Machine-learning estimates, not calculations

formula & functional & remark & work of separation [J/m²] \\
\hline
P63/mmc Hf(10-11) on Pnma SrNbO3(010) & surrogate r2SCAN+rVV10 & - & 2.97 \\
hexagonal ZrB$_{2}$ (11-20)/orthorhombic FeAl$_{6}$ (001) interface & surrogate r2SCAN+rVV10 & - & 3.41 \\
L12 HfIr$_{3}$ (110)/face-centered cubic Ag (100) interface & surrogate r2SCAN+rVV10 & - & 3.34 \\
P63/mmc AuSn(10-10) on F-43m InP(100) & surrogate r2SCAN+rVV10 & this method failed a lab check: work of separation & 1.34 \\
I4/mmm In(001) on Pnma BaH2(001) & surrogate r2SCAN+rVV10 & this method failed a lab check: work of separation & 0.7 \\
rhombohedral KPrO$_{2}$ (10-14)/rhombohedral MgCN$_{2}$ (01-12) interface & surrogate r2SCAN+rVV10 & - & 0.67 \\
P4/nmm ZrSiSe(001) on P21/m ZrSe3(001) & surrogate r2SCAN+rVV10 & this method failed a lab check: work of separation & 0.32 \\
Fm-3m SnF3(111) on R-3 CaSnF6(01-12) & surrogate r2SCAN+rVV10 & - & 0.32 \\
film of Ir (111) on Ti-ended Ti$_{3}$AlC$_{2}$ (0001) & surrogate r2SCAN+rVV10 & this method has passed no lab check, and failed one on pairs that react & 6.04 \\
cubic Nb$_{3}$Al$_{2}$C (100)/cubic FeNi$_{3}$ (100) interface & surrogate r2SCAN+rVV10 & - & 4.44 \\
hexagonal Ti$_{2}$AlC (0001)/B2 TbMg (100) interface & surrogate r2SCAN+rVV10 & - & 2.93 \\
rhombohedral Ti$_{2}$O$_{3}$ (01-12)/fcc Co (100) interface & surrogate r2SCAN+rVV10 & - & 2.58 \\
orthorhombic ScAlN$_{2}$ (100) [wurtzite (11-20)]/trigonal GeO$_{2}$ (10-10) interface & surrogate r2SCAN+rVV10 & - & 3.04 \\
P4/nmm SrHCl(001) on Pmna PdP2O6(010) & surrogate r2SCAN+rVV10 & - & 0.45 \\
P-3m1 BaMg2P2(0001) on R-3m Sb2Te3(0001) & surrogate r2SCAN+rVV10 & - & 0.55 \\
film of Ta (110) on RuB$_{2}$ (110) & surrogate r2SCAN+rVV10 & this method has passed no lab check, and failed one on pairs that react & 5.42 \\
Fm-3m ZrB12(100) on Pnma Ba3GeO(010) & surrogate r2SCAN+rVV10 & this method failed a lab check: work of separation & 1.76 \\
α-Ta (111)/rhombohedral RbHoS$_{2}$ (10-14) interface & surrogate r2SCAN+rVV10 & this method failed a lab check: work of separation & 1.71 \\
orthorhombic Ir$_{2}$Si (001)/hexagonal Ta$_{2}$GaC (0001) interface & surrogate r2SCAN+rVV10 & - & 5.53 \\
tetragonal Zr$_{2}$Si (001)/cubic LaPd$_{3}$ (100) interface & surrogate r2SCAN+rVV10 & - & 4.48 \\
Im-3m W(100) on P4/nmm CaHCl(001) & surrogate r2SCAN+rVV10 & this method failed a lab check: work of separation & 0.58 \\
hexagonal WS$_{2}$ (0001)/tetragonal Bi$_{2}$OS$_{2}$ (001) interface & surrogate r2SCAN+rVV10 & - & 0.36 \\
Pbcn V2C(010) on Fd-3m Ge(110) & surrogate r2SCAN+rVV10 & this method failed a lab check: work of separation & 3.33 \\
orthorhombic Ru$_{5}$Si$_{3}$ (100)/TiO$_{2}$ (101) (I4$_{1}$/amd) interface & surrogate r2SCAN+rVV10 & this method failed a lab check: work of separation & 1.69 \\
RuAl(110) on Y2SiO5(001) (X2 oxyorthosilicate structure) & surrogate r2SCAN+rVV10 & this method failed a lab check: a work of adhesion's change between two substrates & 1.15 \\
Pm-3n W(100) on P42/nmc ZrO2(100) & surrogate r2SCAN+rVV10 & this method failed a lab check: work of separation & 2.5 \\
hexagonal LaZn$_{5}$ (0001)/cubic YH$_{2}$ (111) interface & surrogate r2SCAN+rVV10 & - & 1.73 \\
fluorite-type NiSi$_{2}$ (111)/cubic RbF (100) interface & surrogate r2SCAN+rVV10 & this method failed a lab check: work of separation & 0.39 \\
MAX-phase Zr$_{2}$InN (10-10)/orthorhombic W$_{2}$C (010) interface & surrogate r2SCAN+rVV10 & - & 3 \\
Ruddlesden-Popper Ca$_{3}$Ti$_{2}$O$_{7}$ (110)/tetragonal LuPO$_{4}$ (110) interface & surrogate r2SCAN+rVV10 & - & 0.98 \\
P-4m2 AlGaAs2(112) [zincblende (110)] on Pnma NdRhO3(001) & surrogate r2SCAN+rVV10 & - & 2.09 \\
P63/mmc Hf(0001) on Pm-3m ThTe(111) & surrogate r2SCAN+rVV10 & - & 2.71 \\